Surrogate-model predictions for possibly hypothetical materials (not simulated directly).

Q: What does ML-HSE06 + SOC give for the GaSb/InAlAs (In content 50%) heterojunction, strained to GaSb (001) (remark: this method failed a lab check)?
A: The conduction band lineup (In0.5Al0.5As measured from GaSb) is -0.31 eV.